Surrogate-model predictions for possibly hypothetical materials (not calculations)

According to ML-DFT-HSE06, the (010) surface of ZnBeTe2 (space group Pmn21) (from the bulk band edges) has an ionization potential (IP) of 5.40 eV.
At the ML-DFT-r2SCAN level, TmZn$_{3}$Ge$_{3}$WN$_{9}$(001) surface (space group C2/c) (from the bulk band edges) (remark: 4f levels left out) shows an ionization potential (IP) of 5.80 eV.